tetragonal CrF6Na [P4_2/mcm], (110) facet | ML-r2SCAN+U | ionization potential (IP) 8.71 eV
NdMo2SbO9 [C2/c], (001) surface | ML-r2SCAN+rVV10 (remark: 4f levels left out) | ionization potential (IP) 7.45 eV
CdCo3Sc8O16 [P-4m2], (110) surface | ML-r2SCAN | ionization potential (IP) 4.27 eV
SnSiS3 [C2/m], (11-1) surface | ML-r2SCAN+rVV10 | ionization potential (IP) 5.64 eV
Cd2Mg4(NH2)3F9 [Cmc21], (110) surface | ML-r2SCAN | ionization potential (IP) 5.84 eV
monoclinic FeO6Ta2 [P2_1/c], (31-1) facet | ML-r2SCAN+rVV10 | ionization potential (IP) 4.80 eV
monoclinic KLiO7P2Zn [P2_1/c], (10-1) facet | ML-r2SCAN+U+rVV10 | ionization potential (IP) 6.51 eV
MgCu2As2Se5 [Pnnm], (001) surface | ML-r2SCAN | ionization potential (IP) 5.01 eV
monoclinic CuMgO6V2 [C2], (20-3) facet | ML-r2SCAN | ionization potential (IP) 5.13 eV
monoclinic K3O5Re [P2_1], (10-1) facet | ML-r2SCAN | ionization potential (IP) 4.09 eV
monoclinic B5S10Sb3Si3 [C2/m], (100) facet | ML-r2SCAN+rVV10 | ionization potential (IP) 5.25 eV
ZnSb2Cl2 [P-3m1], (0001) surface | ML-r2SCAN+rVV10 | ionization potential (IP) 5.42 eV
trigonal O6ScWY [P312], (2-1-12) facet | ML-r2SCAN | ionization potential (IP) 7.15 eV
orthorhombic Ga2O5Sr2 [Ima2], (411) facet | ML-r2SCAN+rVV10 | ionization potential (IP) 5.02 eV
rhombohedral PtS2 [R-3m], (0001) facet | ML-r2SCAN | ionization potential (IP) 6.25 eV
tetragonal AgCu2I4Li [I-42m], (102) facet | ML-r2SCAN | ionization potential (IP) 5.32 eV
trigonal CsO8P2Sb [P-3], (0001) facet | ML-r2SCAN | ionization potential (IP) 5.80 eV
rhombohedral AlAuS2 [R-3m], (01-12) facet | ML-r2SCAN | ionization potential (IP) 6.13 eV
trigonal BaMnO8P2 [P-3], (20-21) facet | ML-r2SCAN+U | ionization potential (IP) 7.46 eV
rhombohedral Ac2S2Se [R-3m], (0001) facet | ML-r2SCAN+rVV10 | ionization potential (IP) 6.65 eV
orthorhombic Gd3InO6 [Cmc2_1], (021) facet | ML-r2SCAN+U | ionization potential (IP) 5.51 eV
orthorhombic F4H2KMg2Na [Immm], (110) facet | ML-r2SCAN+rVV10 | ionization potential (IP) 5.58 eV
BiTaO4 [R-3m], (10-17) surface | ML-r2SCAN | ionization potential (IP) 6.59 eV
tetragonal BiGaIr2Nb2 [I-42d], (001) facet | ML-PBEsol | ionization potential (IP) 4.09 eV
hexagonal SZn [P6_3mc], (11-20) facet | ML-r2SCAN+rVV10 | ionization potential (IP) 6.37 eV
ZnIn2GeP4 [I-42m], (001) surface | ML-r2SCAN | ionization potential (IP) 5.07 eV
rhombohedral F6FeK3 [R-3], (11-20) facet | ML-r2SCAN | ionization potential (IP) 5.43 eV
K4Ge9O20 [I41/a], (211) surface | ML-r2SCAN | ionization potential (IP) 5.42 eV
monoclinic S8Sn2Zr3 [C2/m], (11-1) facet | ML-r2SCAN+rVV10 | ionization potential (IP) 5.57 eV
triclinic As3CdMgSbSn2 [P-1], (110) facet | ML-r2SCAN | ionization potential (IP) 4.96 eV
orthorhombic CuGaS2 [Pnma], (101) facet | ML-r2SCAN+rVV10 | ionization potential (IP) 5.17 eV
n = 2 Ruddlesden–Popper Ba3Hf2S7, (110) facet | ML-r2SCAN+rVV10 | ionization potential (IP) 5.68 eV